Machine-learning estimates (not calculations).

Crystal, Space group, Case, Theory, Remark, Result
Fm-3m Ni(111) on I4/mcm Cr5B3(112), -, -, ML-r2SCAN+rVV10, this method failed a lab check, work of separation W_sep 5.0 J m-2
KSrAs, P4/nmm, -, ML-r2SCAN+rVV10, -, direction-averaged coefficient of linear thermal expansion (CLTE) at 300 K 19 ppm/°C
Sr2ZnBiP, P21/m, C on P's site, ML-r2SCAN+rVV10 with HSE06 band edges, further charges may be stable, (0/−) defect level above the top of the valence band 0.1 eV
ScTh3P2O3N, No. 11, selenium-on-phosphorus substitution (Se_P), ML-HSE06 hybrid DFT, further charges may be stable, (+/0) defect level above the top of the valence band 1.2 eV
amorphous Nb58Ni42 oxide, -, -, ML-r2SCAN+rVV10, a learned potential made the glass, mass density 4.8 g/cm^3
"In0.375Al0.625Sb/In0.8125Al0.1875As, strained to InP0.875Sb0.125 (001)", -, -, ML-HSE06 with spin–orbit coupling, this method failed a lab check, conduction band offset (In0.8125Al0.1875As relative to In0.375Al0.625Sb) -0.9 eV
YB2 (10-11) (P6/mmm) on Pd (100) (Fm-3m), -, -, ML-r2SCAN+rVV10, this method failed a lab check, work of separation W_sep 4.0 J m-2
Ca2MnSn3Te6 (01-12), No. 164, -, ML-r2SCAN+rVV10, -, ionization energy 4.3 eV